Approximate values from a learned model for real and hypothetical materials:

We ran ML-r2SCAN on Zn3Co4 (space group R-3, No. 148) and found that its modulus of rigidity (G) is 66 GPa. We ran ML-r2SCAN on Er2Al6Ga9Ni9Sn12 (space group P21) and found that its modulus of rigidity (G) is 56 GPa. We ran ML-r2SCAN on the (310) face of BaCa3Ir (space group Pm-3m, No. 221) and found that its WF is 2.58 eV. We ran ML-r2SCAN on the (001) face of FePtN4 (space group P2_1/c, No. 14) and found that its WF is 4.66 eV.